{"compound": "a-SiO2 covered by CrCu", "method": "ML-r²SCAN", "remark": "a learned potential made the glass; this method failed a lab check", "effective work function [eV]": 4.0}
{"compound": "MgNi2IrC", "space_group": "No. 123", "method": "ML-r²SCAN", "shear modulus [GPa]": 79}
{"compound": "PtSi2", "space_group": "No. 194", "system": "Si_i diffusion, path: the easiest", "method": "ML-r²SCAN+rVV10 on a learned potential's paths", "migration barrier [eV]": 0.4}
{"compound": "CdZn2Se3", "space_group": "No. 36", "method": "ML-r²SCAN+rVV10", "shear modulus [GPa]": 23}